| Compound | Symmetry | Theory | sub-bandgap reflectance |
|---|---|---|---|
| monoclinic Sc4GeO8 | C2/m, No. 12 | ML-DFT-HSE06 | 0.103 |